Estimates from a network trained on simulations for possibly hypothetical materials

Sr2Cu3MgAs4 (space group No. 115) was studied in ML-DFT (r2SCAN), where its colour CIELAB (L*) equals 64.8. Within ML-DFT (r2SCAN), Ba2Nb5Fe6PdW (space group No. 10) is found to have a colour CIELAB (L*) of 78.3. Within ML-DFT (r2SCAN), FeNiZn4 (space group P6/mmm) is found to have a colour CIELAB (L*) of 77.6. Bi2CdO6 (space group No. 58) was studied in ML-DFT (r2SCAN), where its colour CIELAB (L*) equals 49.7. Ba2Cr4AsSb3 (space group No. 216) was studied in ML-DFT (r2SCAN), where its colour CIELAB (L*) equals 64.0. ZrPtGe2 (space group No. 63) was studied in ML-DFT (r2SCAN), where its colour CIELAB (L*) equals 79.2. Within ML-DFT (r2SCAN), IrCo3Si7 (space group No. 167) is found to have a colour CIELAB (L*) of 68.8. TmRh10Ge2 (space group P4/nmm) was studied in ML-DFT (r2SCAN), where its colour CIELAB (L*) equals 84.3. Within ML-DFT (r2SCAN), Fe2Ag2Te12Au3 (space group No. 107) is found to have a colour CIELAB (L*) of 81.3. Co2Pt2GeSi (space group No. 99) was studied in ML-DFT (r2SCAN), where its colour CIELAB (L*) equals 75.3. RhPdZnY (space group No. 119) was studied in ML-DFT (r2SCAN), where its colour CIELAB (L*) equals 78.5. Within ML-r2SCAN+rVV10, Ba6AuIr2 (space group No. 156) is found to have a colour CIELAB (L*) of 67.5. Within ML-DFT (r2SCAN), MgCa6Sb (space group No. 123) is found to have a colour CIELAB (L*) of 76.6. Zr3TaAl3 (space group No. 12) was studied in ML-DFT (r2SCAN), where its colour CIELAB (L*) equals 75.5. CuNb4S8 (space group No. 216) was studied in ML-DFT (r2SCAN), where its colour CIELAB (L*) equals 65.1. Within ML-DFT (r2SCAN), Pr4Pu2GeTe2Se3 (space group No. 164) is found to have a colour CIELAB (L*) of 59.9. Within ML-DFT (r2SCAN), Pd8Sb2Bi (space group No. 71) is found to have a colour CIELAB (L*) of 79.5. Ca2Au2RuIn3 (space group No. 8) was studied in ML-DFT (r2SCAN), where its colour CIELAB (L*) equals 78.5. Y3Ge5Si (space group No. 74) was studied in ML-DFT (r2SCAN), where its colour CIELAB (L*) equals 80.3. Zr3Ni4Pt3Rh2 (space group No. 123) was studied in ML-DFT (r2SCAN), where its colour CIELAB (L*) equals 81.9. PbEuPtO4 (space group No. 107) was studied in ML-r2SCAN+U, where its colour CIELAB (L*) equals 48.1. Nb3Al13 (space group No. 38) was studied in ML-DFT (r2SCAN), where its colour CIELAB (L*) equals 79.1. Ge6BiSb2Te12 (space group Im-3m) was studied in ML-r2SCAN+rVV10, where its colour CIELAB (L*) equals 88.6. Within ML-DFT (r2SCAN), Sc3Ge10Pt7 (space group No. 73) is found to have a colour CIELAB (L*) of 77.3.